Estimates for ideal, clean interfaces

Compound  Method  Remark  Work of separation W<sub>sep</sub> [J/m2]
orthorhombic Y<sub>3</sub>Ge<sub>5</sub>(001) covered by hexagonal Tc(10-10)  surrogate r2SCAN+rVV10  -  3.33
tetragonal Ba<sub>3</sub>SiO<sub>5</sub>(001) covered by monoclinic Pd<sub>7</sub>Se<sub>2</sub>(10-1)  surrogate r2SCAN+rVV10  this method failed a lab check: work of separation  1.04
cubic GaAs(110) covered by TiSi<sub>2</sub>(021) (Cmcm)  surrogate r2SCAN+rVV10  this method failed a lab check: work of separation  1.2
cubic HfN(100) covered by rhombohedral Sb(0001)  surrogate r2SCAN+rVV10  -  1.09
tetragonal Sr<sub>3</sub>Ti<sub>2</sub>O<sub>7</sub>(001) covered by cubic NbIr<sub>3</sub>(111)  surrogate r2SCAN+rVV10  this method failed a lab check: work of separation  1.3
tetragonal In(101) covered by tetragonal PdHg(110)  surrogate r2SCAN+rVV10  -  1.76
TiAl-ended Ti<sub>3</sub>AlN(111) (antiperovskite structure)–Rh(111) interface  surrogate r2SCAN+rVV10  this method has passed no lab check, and failed one on pairs that react  5.98
tetragonal BaCu<sub>2</sub>O<sub>2</sub>(100) covered by tetragonal NbPd<sub>3</sub>(112)  surrogate r2SCAN+rVV10  this method failed a lab check: work of separation  2.29
Y<sub>2</sub>Si<sub>2</sub>O<sub>7</sub>(111) (thortveitite structure)–CuZn(110) interface  surrogate r2SCAN+rVV10  this method failed a lab check: a work of adhesion's change between two substrates  0.76
SiO<sub>2</sub>(101) (I-42d) covered by cubic ScAl<sub>3</sub>(111)  surrogate r2SCAN+rVV10  this method failed a lab check: work of separation  2.09
cubic Bi<sub>12</sub>SiO<sub>20</sub>(100) covered by cubic KCl(100)  surrogate r2SCAN+rVV10  -  0.37
Pm-3m LaPd3(110) on P4/mbm Mo3B2(201)  surrogate r2SCAN+rVV10  -  3.52
Na(110) on MoN(0001) (δ-MoN structure)  surrogate r2SCAN+rVV10  this method has passed no lab check, and failed one on pairs that react  1.86
Fm-3m NiSi2(111) on R-3m ScAlCO(01-12)  surrogate r2SCAN+rVV10  this method failed a lab check: work of separation  1.18
hexagonal MnSb(10-10) covered by cubic NdTe(100)  surrogate r2SCAN+rVV10  -  1.04
cubic AgCl(100) covered by orthorhombic YScO<sub>3</sub>(100)  surrogate r2SCAN+rVV10  -  0.86
P63/mmc Be(10-10) on Pmmn Cu3Al(100)  surrogate r2SCAN+rVV10  -  3.31
ZrSi(210) (FeB structure)–In(101) interface  surrogate r2SCAN+rVV10  this method has passed no lab check, and failed one on pairs that react  1.67
rhombohedral CaSnO<sub>3</sub>(10-14) covered by orthorhombic Sr<sub>2</sub>Nb<sub>2</sub>O<sub>7</sub>(010)  surrogate r2SCAN+rVV10  -  1.21
hexagonal NdGa<sub>2</sub>(10-11) covered by tetragonal TaMoN(001)  surrogate r2SCAN+rVV10  -  1.68
orthorhombic AgCuS(010) covered by cubic CsPbCl<sub>3</sub>(100)  surrogate r2SCAN+rVV10  -  0.46
rhombohedral TlBiS<sub>2</sub>(01-12) covered by hexagonal Ti(10-11)  surrogate r2SCAN+rVV10  this method failed a lab check: work of separation  2.93
I4/mcm Mo5Si3(100) on P-421m AgYTe2(001)  surrogate r2SCAN+rVV10  this method failed a lab check: work of separation  1.66
trigonal TiS<sub>2</sub>(0001) covered by cubic Ac(111)  surrogate r2SCAN+rVV10  this method failed a lab check: work of separation  2.24
cubic LiZnN(110) covered by cubic PbTiO<sub>3</sub>(110)  surrogate r2SCAN+rVV10  -  1.54
hexagonal Sc<sub>5</sub>Si<sub>3</sub>(0001) covered by orthorhombic CoB(001)  surrogate r2SCAN+rVV10  -  3.7
rhombohedral LaAlO<sub>3</sub>(10-14) covered by cubic AlP(110)  surrogate r2SCAN+rVV10  -  2.38
trigonal CaMg<sub>2</sub>As<sub>2</sub>(0001) covered by trigonal Ti<sub>3</sub>O(0001)  surrogate r2SCAN+rVV10  this method failed a lab check: work of separation  1.7
Pm-3m ZrRu(100) on Pnma TiB(101)  surrogate r2SCAN+rVV10  -  5.17
tetragonal BaCu<sub>2</sub>O<sub>2</sub>(001) covered by tetragonal ZnSnP<sub>2</sub>(100)  surrogate r2SCAN+rVV10  -  0.8
Cmcm YGe(001) on P4/mbm V3B2(201)  surrogate r2SCAN+rVV10  -  2.77
C2/m Sr2Ru3O10(10-1) on Fm-3m Co2MnGe(100)  surrogate r2SCAN+rVV10  -  3.82